Predictions of a model fitted to DFT:

When Ba2IrPtAl4 (Amm2) is calculated with ML-r2SCAN meta-GGA, the bulk modulus K is 59 GPa.
We ran ML-HSE06+SOC on GaSb/In0.0625Al0.9375As on GaSb(110) (remark: this method failed a lab check) and found that its valence-band offset (first layer minus the second layer) is 0.85 eV.
When the Ge<sub>0.90625</sub>Sn<sub>0.09375</sub>–In<sub>0.75</sub>Ga<sub>0.25</sub>P heterointerface, strained to Si<sub>0.75</sub>Ge<sub>0.25</sub> (001) is calculated with ML-HSE06+SOC (remark: this method failed a lab check), the conduction-band offset (second layer minus the first layer) is -0.01 eV.
We ran ML-r2SCAN meta-GGA on a dilute Al solute in Re (P63/mmc) and found that its solution energy referenced to the solute's elemental chemical potential is -0.18 eV.
We ran ML-r2SCAN, averaged at 300 K, over all directions on cubic double perovskite Sr<sub>2</sub>InSbO<sub>6</sub> and found that its average effective mass of holes is 1.78 m_0.
When HfPt3O8 (Ia-3) is calculated with ML-HSE06 hybrid DFT, the high-frequency dielectric constant is 6.45.
We ran ML-r2SCAN and r2SCAN+rVV10 on SnBi<sub>7</sub>Cl<sub>11</sub>O<sub>7</sub> (No. 64) and found that its static ε<sub>r</sub> is 36.6.
When Y5Se3 (Pnma) is calculated with ML-r2SCAN+rVV10, the G-modulus is 35.4 GPa.
We ran ML-r2SCAN meta-GGA on Cr<sub>2</sub>Cd<sub>9</sub>MoO<sub>18</sub> (No. 148) and found that its average lattice thermal conductivity κ<sub>L</sub> at 300 K without isotope scattering (Boltzmann transport equation, r2SCAN) is 1.33 W m-1 K-1.
When Ca<sub>3</sub>Ge<sub>6</sub>O<sub>12</sub>N<sub>2</sub> (No. 147) is calculated with ML-r2SCAN meta-GGA, the hole mass is 6.4 m_0.
When Sr<sub>2</sub>Nb<sub>3</sub>Zn<sub>13</sub>Cu<sub>3</sub>Rh (No. 8) is calculated with ML-r2SCAN meta-GGA, the plasma frequency is 2.62 eV.
We ran ML-r2SCAN meta-GGA on a neutral Ag vacancy in Ag2GeP2 (I-42d) (Ag-rich) and found that its defect formation enthalpy ΔH<sub>f</sub> is 0.35 eV.
When Ag6HgBe2Si3S12 (I-4) is calculated with ML-HSE06 hybrid DFT, the estimated electronic band gap is 2.70 eV.
When a SbInSe(110) slab (No. 198) is calculated with ML-RPBE, the surface energy σ is 0.15 J/m².
When amorphous Hf52Ta37Ba11 oxide is calculated with ML-r2SCAN+rVV10 (remark: a learned potential made the glass), the formation energy per atom is -3.45 eV per atom.
When Nb<sub>2</sub>Cr<sub>5</sub>Ni<sub>2</sub>Sb<sub>2</sub>O<sub>22</sub> (No. 12) is calculated with ML-r2SCAN+U, the CBM effective mass is 5.2 m_0.